Q: What does ML-r2SCAN with hybrid band edges give for a-Hf0.8Ge0.2O2 deposited on SiGe (remark: a learned potential made the glass; this method failed a lab check)?
A: The electron barrier is 1.90 eV.

Q: What does ML-r2SCAN with hybrid band edges give for a-Sm2O3 deposited on InAs (remark: a learned potential made the glass; this method failed a lab check; 4f levels left out)?
A: The electron barrier is 2.89 eV.

Q: What does ML-r2SCAN with hybrid band edges give for a-Ge0.5Nb0.5S1.37N0.59 deposited on 4H-SiC (remark: a learned potential made the glass; this method failed a lab check)?
A: The electron barrier is 0.27 eV.

Task: estimate the ML-r2SCAN with hybrid band edges result for a-Ge0.9Sn0.1O2 deposited on 3C-SiC (remark: a learned potential made the glass; this method failed a lab check).
Answer: electron barrier 0.38 eV

Task: estimate the ML-r2SCAN with hybrid band edges result for a-In0.7Mg0.3O1.89N0.21 deposited on 4H-SiC (remark: a learned potential made the glass; this method failed a lab check).
Answer: electron barrier -1.84 eV

Task: estimate the ML-r2SCAN with hybrid band edges result for amorphous Nb0.7Al0.3O2.2 on Si (remark: a learned potential made the glass; this method failed a lab check).
Answer: electron barrier 0.33 eV

Task: estimate the ML-r2SCAN with hybrid band edges result for a-TmNdO3 deposited on GaSb (remark: a learned potential made the glass; this method failed a lab check; 4f levels left out).
Answer: electron barrier 2.17 eV

Task: estimate the ML-r2SCAN with hybrid band edges result for a-Al0.7P0.3O1.8 deposited on 1L-MoSe2 (remark: a learned potential made the glass; this method failed a lab check).
Answer: electron barrier 2.09 eV